Estimated by a model fitted to DFT

Q: What does surrogate HSE give for the Y_Al–Sc_Al center in wurtzite AlN?
A: The E_bind (Sc_Al⁰ + Y_Al⁰ ⇌ (Sc_Al-Y_Al)⁰, energy cost of separating the pair) is -0.06 eV.